Estimated by a model fitted to DFT

We ran ML-r2SCAN on Cr on interstitial sites, q = +1 in quartz-type GeO2 and found that its hopping barrier for long-range diffusion is 0.24 eV.